Neural-network predictions for known or invented materials (not calculations)

YScPd2Zn (I-4m2) was studied in ML-DFT-r2SCAN, where its Poisson's coefficient ν equals 0.408.
Within ML-DFT-r2SCAN, SrPt6P2 (Pa-3) is found to have a Poisson's coefficient ν of 0.369.
PdP4 (P21/c) was studied in ML-DFT-r2SCAN, where its Poisson's coefficient ν equals 0.316.
C15H16N4O4 (C2221) was studied in ML-r²SCAN+rVV10, where its Poisson's coefficient ν equals 0.322.
Within ML-DFT-r2SCAN, FrRbZn3Se2S2 (Ibam) is found to have a Poisson's coefficient ν of 0.275.
Within ML-DFT-r2SCAN, BaAg4Au2 (Cmmm) is found to have a Poisson's coefficient ν of 0.367.
YZr2Nb3Si6Pb6 (P1) was studied in ML-DFT-r2SCAN, where its Poisson's coefficient ν equals 0.245.
Within ML-DFT-r2SCAN, Lu3Co12ReB8 (Cm) is found to have a Poisson's coefficient ν of 0.259.
BiNbS3 (P63/mmc) was studied in ML-DFT-r2SCAN, where its Poisson's coefficient ν equals 0.326.
PtCd3 (Cmcm) was studied in ML-DFT-r2SCAN, where its Poisson's coefficient ν equals 0.360.
Within ML-DFT-r2SCAN, Er2Ir4GeSi3 (P-4m2) is found to have a Poisson's coefficient ν of 0.347.
CaAl2Se4 (P-42m) was studied in ML-r²SCAN+rVV10, where its Poisson's coefficient ν equals 0.309.
Within ML-r²SCAN+U, FeAl2SbO7 (Imma) is found to have a Poisson's coefficient ν of 0.263.
Within ML-DFT-r2SCAN, TiScPt2Ir (I-4m2) is found to have a Poisson's coefficient ν of 0.332.
YMn3Si2 (Pmmn) was studied in ML-DFT-r2SCAN, where its Poisson's coefficient ν equals 0.197.
Within ML-DFT-r2SCAN, KSr3Pd4Au16 (P42/mmc) is found to have a Poisson's coefficient ν of 0.370.
Within ML-DFT-r2SCAN, NbBe (Cmcm) is found to have a Poisson's coefficient ν of 0.268.
Sc5Cu4Zn (P4/mmm) was studied in ML-DFT-r2SCAN, where its Poisson's coefficient ν equals 0.287.
PtAl2Si5 (I4/mmm) was studied in ML-DFT-r2SCAN, where its Poisson's coefficient ν equals 0.335.
TiNiAs (Pnma) was studied in ML-DFT-r2SCAN, where its Poisson's coefficient ν equals 0.316.
HfNbPtC (P-3m1) was studied in ML-DFT-r2SCAN, where its Poisson's coefficient ν equals 0.340.
SrY3Sn4 (P4/mmm) was studied in ML-DFT-r2SCAN, where its Poisson's coefficient ν equals 0.311.
Hf6CoAs2 (P-62m) was studied in ML-DFT-r2SCAN, where its Poisson's coefficient ν equals 0.253.
LiY8Cu3P4O8 (P63mc) was studied in ML-DFT-r2SCAN, where its Poisson's coefficient ν equals 0.272.
Within ML-DFT-r2SCAN, Zr3VGa2Fe2 (I4/mmm) is found to have a Poisson's coefficient ν of 0.285.
Within ML-DFT-r2SCAN, Ca5Sn2Zn (I4/mcm) is found to have a Poisson's coefficient ν of 0.240.
Within ML-r²SCAN+rVV10, BaCd2Co3Te2S4 (P21) is found to have a Poisson's coefficient ν of 0.326.
Within ML-DFT-r2SCAN, TiMoRh6 (P4/mmm) is found to have a Poisson's coefficient ν of 0.250.
Hf2PdPt (Amm2) was studied in ML-DFT-r2SCAN, where its Poisson's coefficient ν equals 0.373.
K2Mn3Ga2O8(CO3) (P-1) was studied in ML-r²SCAN+U, where its Poisson's coefficient ν equals 0.309.
Zr3V2Ni3BS (Pnma) was studied in ML-DFT-r2SCAN, where its Poisson's coefficient ν equals 0.280.
LaRu2Sn2 (I4/mmm) was studied in ML-DFT-r2SCAN, where its Poisson's coefficient ν equals 0.316.